formula  space group  case  theory  result
Ge₄As₂Te₇(0001) [R3̄m] on a TlBiS₂(0001) [R3̄m] substrate  -  -  ML-r2SCAN+rVV10 with HSE06 band edges  conduction-band edge of Ge₄As₂Te₇ above that of TlBiS₂ -0.19 eV
orthorhombic TaNb₂N₅  Cmc2₁  -  ML-DFT (r2SCAN)  conduction-band effective mass along c 0.72 mₑ
monoclinic HfTi₃Zn₂InCu  Pm  -  ML-DFT (r2SCAN)  C66 69.1 GPa
NASICON-type CsZr₂(PO₄)₃  -  at 300 K  ML-DFT (r2SCAN)  constant-volume volumetric heat capacity ρc_v 1.85 MJ/(m³ K)